| Crystal | Theory | Remark | Result |
|---|---|---|---|
| β-AlGa₀.₇₅In₀.₂₅O₃/β-Al₀.₅In₀.₂₅Ga₁.₂₅O₃ heterostructure grown on β-Al₀.₇₅Ga₁.₂₅O₃(2̄01) | an ML model of a dielectric-dependent hybrid + SOC | this method failed a lab check | ΔE_v (β-AlIn₀.₂₅Ga₀.₇₅O₃ relative to β-Al₀.₅In₀.₂₅Ga₁.₂₅O₃) -0.20 eV |
| β-Al₁.₂₅In₀.₂₅Ga₀.₅O₃/β-Ga₁.₇₅Al₀.₂₅O₃ heterostructure grown on β-In₀.₂₅Ga₁.₇₅O₃(010) | an ML model of a dielectric-dependent hybrid + SOC | this method failed a lab check | ΔE_v (β-Al₁.₂₅In₀.₂₅Ga₀.₅O₃ relative to β-Al₀.₂₅Ga₁.₇₅O₃) -0.19 eV |
| β-Ga₁.₅Al₀.₅O₃/β-AlGa₀.₅In₀.₅O₃ heterostructure grown on β-Al₀.₇₅In₀.₂₅GaO₃(001) | an ML model of a dielectric-dependent hybrid + SOC | this method failed a lab check | ΔE_v (β-Al₀.₅Ga₁.₅O₃ relative to β-AlIn₀.₅Ga₀.₅O₃) -0.03 eV |
| Na₀.₅K₀.₅TaO₃/KSb₀.₇₅Ta₀.₂₅O₃ heterostructure grown on AgTaO₃(001) | an ML model of a dielectric-dependent hybrid + SOC | this method failed a lab check | ΔE_v (K₀.₅Na₀.₅TaO₃ relative to KTa₀.₂₅Sb₀.₇₅O₃) 0.32 eV |
| La₀.₅Bi₀.₅Ga₀.₂₅Sc₀.₇₅O₃/BiScO₃ heterostructure grown on PrScO₃(001) | an ML model of a dielectric-dependent hybrid + SOC | this method failed a lab check | ΔE_v (La₀.₅Bi₀.₅Ga₀.₂₅Sc₀.₇₅O₃ relative to BiScO₃) -0.11 eV |
| Sr₀.₅Ba₀.₅ZrO₃/LaLuO₃ heterostructure grown on BaSnO₃(001) | an ML model of a dielectric-dependent hybrid + SOC | this method failed a lab check | ΔE_v (Ba₀.₅Sr₀.₅ZrO₃ relative to LaLuO₃) -0.77 eV |
| Ba0.5Ca0.5SnO3/BiGa0.5Lu0.5O3 on BiScO3(001) | an ML model of a dielectric-dependent hybrid + SOC | this method failed a lab check | ΔE_v (Ba₀.₅Ca₀.₅SnO₃ relative to BiGa₀.₅Lu₀.₅O₃) -1.63 eV |
| NaNbO₃/Y₀.₅La₀.₅ScO₃ heterostructure grown on La₀.₅Bi₀.₅InO₃(001) | an ML model of a dielectric-dependent hybrid + SOC | this method failed a lab check | ΔE_v (NaNbO₃ relative to La₀.₅Y₀.₅ScO₃) 0.32 eV |
| β-Al₀.₅In₀.₂₅Ga₁.₂₅O₃/β-In₀.₂₅Al₀.₇₅GaO₃ heterostructure grown on β-Al₁.₂₅In₀.₂₅Ga₀.₅O₃(001) | an ML model of a dielectric-dependent hybrid + SOC | this method failed a lab check | ΔE_v (β-Al₀.₅In₀.₂₅Ga₁.₂₅O₃ relative to β-Al₀.₇₅In₀.₂₅GaO₃) 0.10 eV |
| NaNbO₃/BaSn₀.₇₅Zr₀.₂₅O₃ heterostructure grown on PbSnO₃(001) | an ML model of a dielectric-dependent hybrid + SOC | this method failed a lab check | ΔE_v (NaNbO₃ relative to BaZr₀.₂₅Sn₀.₇₅O₃) 0.68 eV |
| BaZrO₃/Ag₀.₅K₀.₅NbO₃ heterostructure grown on SrTiO₃(001) | an ML model of a dielectric-dependent hybrid + SOC | this method failed a lab check | ΔE_v (BaZrO₃ relative to K₀.₅Ag₀.₅NbO₃) -0.68 eV |
| Bi₀.₅La₀.₅ScO₃/Pb₀.₅Sr₀.₅HfO₃ heterostructure grown on CaSnO₃(001) | an ML model of a dielectric-dependent hybrid + SOC | this method failed a lab check | ΔE_v (La₀.₅Bi₀.₅ScO₃ relative to Sr₀.₅Pb₀.₅HfO₃) 0.06 eV |
| KTaO3/Ba0.5Sr0.5Hf0.25Ti0.75O3 on K0.5Na0.5TaO3(001) | an ML model of a dielectric-dependent hybrid + SOC | this method failed a lab check | ΔE_v (KTaO₃ relative to Ba₀.₅Sr₀.₅Hf₀.₂₅Ti₀.₇₅O₃) -0.28 eV |
| β-Ga₁.₅In₀.₅O₃/β-AlGa₀.₅In₀.₅O₃ heterostructure grown on β-Al₀.₅In₀.₅GaO₃(010) | an ML model of a dielectric-dependent hybrid + SOC | this method failed a lab check | ΔE_v (β-In₀.₅Ga₁.₅O₃ relative to β-AlIn₀.₅Ga₀.₅O₃) 0.09 eV |
| NaTaO₃/LaIn₀.₇₅Al₀.₂₅O₃ heterostructure grown on KTa₀.₇₅Nb₀.₂₅O₃(001) | an ML model of a dielectric-dependent hybrid + SOC | this method failed a lab check | ΔE_v (NaTaO₃ relative to LaAl₀.₂₅In₀.₇₅O₃) -0.29 eV |
| β-AlGaO₃/β-Ga₁.₇₅In₀.₂₅O₃ heterostructure grown on β-Ga₂O₃(010) | an ML model of a dielectric-dependent hybrid + SOC | this method failed a lab check | ΔE_v (β-AlGaO₃ relative to β-In₀.₂₅Ga₁.₇₅O₃) 0.03 eV |
| β-AlGa₀.₇₅In₀.₂₅O₃/β-In₀.₅Al₁.₅O₃ heterostructure grown on β-Al₁.₅In₀.₅O₃(2̄01) | an ML model of a dielectric-dependent hybrid + SOC | this method failed a lab check | ΔE_v (β-AlIn₀.₂₅Ga₀.₇₅O₃ relative to β-Al₁.₅In₀.₅O₃) 0.00 eV |
| SrHf₀.₂₅Zr₀.₇₅O₃/KTaO₃ heterostructure grown on SrTiO₃(001) | an ML model of a dielectric-dependent hybrid + SOC | this method failed a lab check | ΔE_v (SrZr₀.₇₅Hf₀.₂₅O₃ relative to KTaO₃) -0.09 eV |
| β-Al₀.₂₅In₀.₂₅Ga₁.₅O₃/β-Ga₀.₇₅Al₁.₂₅O₃ heterostructure grown on β-Al₀.₅Ga₁.₅O₃(001) | an ML model of a dielectric-dependent hybrid + SOC | this method failed a lab check | ΔE_v (β-Al₀.₂₅In₀.₂₅Ga₁.₅O₃ relative to β-Al₁.₂₅Ga₀.₇₅O₃) 0.25 eV |
| BaHf0.5Ti0.5O3/BaSnO3 on LaScO3(001) | an ML model of a dielectric-dependent hybrid + SOC | this method failed a lab check | ΔE_v (BaHf₀.₅Ti₀.₅O₃ relative to BaSnO₃) 0.45 eV |
| CaHf₀.₇₅Zr₀.₂₅O₃/BaTiO₃ heterostructure grown on LaScO₃(001) | an ML model of a dielectric-dependent hybrid + SOC | this method failed a lab check | ΔE_v (CaZr₀.₂₅Hf₀.₇₅O₃ relative to BaTiO₃) -0.81 eV |
| KTaO₃/LaScO₃ heterostructure grown on PbHf₀.₇₅Ti₀.₂₅O₃(001) | an ML model of a dielectric-dependent hybrid + SOC | this method failed a lab check | ΔE_v (KTaO₃ relative to LaScO₃) 0.08 eV |
| La0.5Y0.5ScO3/Ba0.5Sr0.5TiO3 on SrTiO3(001) | an ML model of a dielectric-dependent hybrid + SOC | this method failed a lab check | ΔE_v (La₀.₅Y₀.₅ScO₃ relative to Ba₀.₅Sr₀.₅TiO₃) -0.26 eV |
| LaInO3/KTaO3 on KNb0.5Sb0.5O3(001) | an ML model of a dielectric-dependent hybrid + SOC | this method failed a lab check | ΔE_v (LaInO₃ relative to KTaO₃) 0.30 eV |
| SrZr0.25Sn0.75O3/CaHfO3 on Ba0.5Pb0.5TiO3(001) | an ML model of a dielectric-dependent hybrid + SOC | this method failed a lab check | ΔE_v (SrZr₀.₂₅Sn₀.₇₅O₃ relative to CaHfO₃) -0.31 eV |
| β-Ga₀.₅Al₁.₅O₃/β-Al₀.₂₅In₀.₂₅Ga₁.₅O₃ heterostructure grown on β-Al₀.₂₅Ga₁.₇₅O₃(010) | an ML model of a dielectric-dependent hybrid + SOC | this method failed a lab check | ΔE_v (β-Al₁.₅Ga₀.₅O₃ relative to β-Al₀.₂₅In₀.₂₅Ga₁.₅O₃) -0.15 eV |
| Sr0.5Ca0.5Zr0.75Hf0.25O3/PbTiO3 on K0.5Na0.5NbO3(001) | an ML model of a dielectric-dependent hybrid + SOC | this method failed a lab check | ΔE_v (Sr₀.₅Ca₀.₅Zr₀.₇₅Hf₀.₂₅O₃ relative to PbTiO₃) -1.61 eV |
| CaSnO₃/BaTi₀.₅Zr₀.₅O₃ heterostructure grown on SrTiO₃(001) | an ML model of a dielectric-dependent hybrid + SOC | this method failed a lab check | ΔE_v (CaSnO₃ relative to BaZr₀.₅Ti₀.₅O₃) -0.72 eV |
| YInO3/K0.5Na0.5Ta0.25Nb0.75O3 on SrZrO3(001) | an ML model of a dielectric-dependent hybrid + SOC | this method failed a lab check | ΔE_v (YInO₃ relative to K₀.₅Na₀.₅Ta₀.₂₅Nb₀.₇₅O₃) -0.19 eV |
| β-Al0.75Ga1.25O3/β-Al0.25In0.5Ga1.25O3 on β-Ga2O3(−201) | an ML model of a dielectric-dependent hybrid + SOC | this method failed a lab check | ΔE_v (β-Al₀.₇₅Ga₁.₂₅O₃ relative to β-Al₀.₂₅In₀.₅Ga₁.₂₅O₃) -0.47 eV |
| Bi₀.₅Y₀.₅ScO₃/YSc₀.₂₅Al₀.₇₅O₃ heterostructure grown on CaTiO₃(001) | an ML model of a dielectric-dependent hybrid + SOC | this method failed a lab check | ΔE_v (Y₀.₅Bi₀.₅ScO₃ relative to YAl₀.₇₅Sc₀.₂₅O₃) 1.36 eV |
| β-Ga₁.₂₅Al₀.₇₅O₃/β-Al₀.₅In₀.₂₅Ga₁.₂₅O₃ heterostructure grown on β-Al₀.₇₅In₀.₂₅GaO₃(010) | an ML model of a dielectric-dependent hybrid + SOC | this method failed a lab check | ΔE_v (β-Al₀.₇₅Ga₁.₂₅O₃ relative to β-Al₀.₅In₀.₂₅Ga₁.₂₅O₃) -0.08 eV |